Compound  Symmetry  Case  Method  Remark  Result
Na6BeO4  P63mc  (10-12) surface  ML-DFT-r2SCAN  -  surface energy 0.60 J m⁻²
cadmium selenide–In0.75Al0.25As0.9375Sb0.0625 heterointerface on a (001) GaSb substrate  -  -  ML-HSE06 + spin-orbit coupling  this method failed a lab check  barrier height for electrons going from CdSe to In0.75Al0.25As0.9375Sb0.0625 0.04 eV